Rough figures, taken from calculations and perturbed at random.

We consider HgF2(111) (Fm-3m) deposited on La2O3(0001) (P-3m1), for which the approximate r2SCAN+rVV10 with HSE06 band edges valence band offset E_v(HgF2) − E_v(La2O3) is about -1.9 eV.
Note on the N_O-Na_Cu associate in cuprite cuprous oxide: pair binding energy (Fermi level at the valence band maximum, > 0 is attractive) with approximate hybrid DFT (HSE06) is about -0.3 eV.
For beryllium sitting on aluminum or gallium sites where the Al0.5Ga0.5As layer meets the underlying GaAs(001) (1.56×10¹⁴ per cm²), the segregation energy from bulk Al0.5Ga0.5As at the approximate hybrid DFT (HSE06) level of theory is about -0.16 eV.
According to approximate r2SCAN+rVV10 with HSE06 band edges, the conduction band offset E_c(PtSeTe) − E_c(PtSeS) for the PtSeTe/PtSeS vdW heterojunction equals 0.1 eV.
Going by approximate DFT (r2SCAN), the 3D migration barrier for Mg_i migration in zinc blende indium phosphide (F-43m, 2+ charge state) should be about 0.57 eV.
At the approximate DFT (r2SCAN) level, the ΔE (main interface site → interstitial site in Ge interior) for O as an interstitial at the interface of GaAs on Ge(110) (1.46×10¹⁴ per cm²) is 0.24 eV.
Evaluating the (0/+) defect level above the top of the valence band for the Fe_Ga-Zr_Ga associate in beta-gallium oxide (C2/m) with approximate hybrid DFT (HSE06) gives 2.95 eV.
Going by approximate DFT (r2SCAN), the E_m (3D, upper bound) for V_Be-mediated Sc_Be diffusion in wurtzite beryllium oxide (P6_3mc, 1- charge state) should be about 2.8 eV.
For Pd migration by the interstitial mechanism in MgO (Fm-3m, rock-salt, charge +2), the approximate DFT (r2SCAN) 3D migration barrier is about 1.4 eV.
The entry for N in place of As or P at the interface of In0.5Ga0.5P on GaAs(001) (1.56×10¹⁴ per cm²) records the approximate hybrid DFT (HSE06) ΔE for solute transfer (bulk GaAs → bulk In0.5Ga0.5P) as -0.2 eV.
For F on N's site next to Ge on Ga's site in wurtzite GaN (P63mc), approximate hybrid DFT (HSE06) gives the pair binding energy (neutral defects, > 0 is attractive) as 0.8 eV.
The approximate hybrid DFT (HSE06) value of the pair binding energy (neutral defects, > 0 is attractive) for the H_i-H_i associate in germanium-I is 2.88 eV.
Checked the approximate r2SCAN+rVV10 work of adhesion W_adh for rigid separation for monolayer TiS3 on Td-MoTe2 and got 0.11 J/m2.
Applied to V_Ag-mediated Mo_Ag diffusion in fcc silver (Fm-3m), approximate DFT (r2SCAN) gives the binding energy of the solute-vacancy pair (positive when bound) as about 0.0 eV.
Q: What is the approximate DFT (r2SCAN) diffusional activation energy for V_Pt-mediated Co_Pt diffusion in fcc platinum (Fm-3m) (remark: In r2SCAN the guest polarises the host, so that the supercell has 24 Bohr magnetons at the lowest form, and 20 at the saddle; The program warned of saddle_point at the lowest form or on the highest hop, so an electronic state may not be the lowest)? A: 1.5 eV.
In this work, the minimum segregation energy for the H impurity in Ag at T = 400 K at the approximate DFT (r2SCAN) level is about -0.4 eV.
As for V_Ag-mediated Zn_Ag diffusion in fcc silver (Fm-3m), the vacancy formation energy with approximate DFT (r2SCAN) comes out at about 1.0 eV.
